Estimates from a network trained on simulations for known or invented materials

[ML-r2SCAN+U] Al2NiMg2GeO8 (Pmc21, no. 26): energy gain of the FM state over the most stable alternative spin configuration = -7 meV per magnetic atom